Machine-learning estimates for materials that may not exist (not simulated directly):

InCu9AsPt14Rh6 (Pm) by ML-r2SCAN → T_vis of a 10 nm film 19.8 %
Sc₃RhSn₃Ge₂ (P6̄2m) by ML-r2SCAN → T_vis of a 10 nm film 21.5 %